Estimates, from a fitted model

# ML-estimated fundamental band gap [eV]
Li3Ca0.08Ba0.92MnN3 = 1.09
Ba2Y0.95Er0.05InTe5 = 1.34
Al4 Cd1 Ni1 P4 Se2 = 1.40
Cs3Sb0.68Bi1.32Cl9 = 2.85
KIr2F7 = 2.49
K1 P2 S10 Sb3 = 2.22
Ca1.2Ba1.8In2O6 = 3.27
Rb2Ge0.95Pb0.05S3 (#12) = 2.77
Ga2 I2 O11 S1 = 4.46
LiSn0.1Ga0.9S2 = 3.55
Ge2 Hg6 O7 = 2.24
K3 O12 W3 Y1 = 4.21
Nb3TlCrCl11 = 1.03
Cl1 Lu1 O3 Pd1 = 1.48
Bi1 Cl6 Cs2 Rb1 = 3.34
As3 Ba2 Mo1 O16 Tb3 = 3.33
K2Bi8S13 = 1.07
Al0.3In0.7Sb = 0.72
Al3 Se6 Sm1 = 2.34
Pb0.8Mn0.2O (#57) = 2.26
Cr1 Se6 Sn1 Sr2 = 0.84
As3 Ca2 Nb1 (#15) = 0.92
SrTi0.79Zr0.21O3 = 3.26
Fm-3m Pb0.6Sr0.4S = 1.74
Al0.85Ga0.15N (#186) = 5.47
C16H8Br2N2Se2 = 1.95
Pr2 S2 Se5 Sn2 (#139) = 1.09
Cl1 Mo1 O4 Tb1 = 3.20
As1 Cs1 Mo1 S7 Sn1 = 1.92
Ca0.5Sr0.5SiN2 = 4.33
Ag1 Ge1 In1 Te4 = 0.82
LiLaSi0.92Ge0.08S4 = 3.69